ML-r2SCAN meta-GGA gives La2WAgN (P4/mmm) a N(E_F) of 0.543 per eV per atom. ML-r2SCAN meta-GGA gives monoclinic Ba2 O14 Sb3 Y3 (No. 11) a ΔE(VB1–VB2) of 0.008 eV.